Estimates for ideal, clean interfaces

At the ML-predicted r2SCAN+rVV10 level, a film of CuGaO₂ (112̄0) on CaWO₄ (112) shows a separation work of 0.98 J/m^2.